Surrogate-model predictions for possibly hypothetical materials (not calculations):

- LaMg<sub>2</sub>Si<sub>6</sub> (space group Immm): ML-r2SCAN 66 component of the elastic stiffness tensor in Voigt notation 43.4 GPa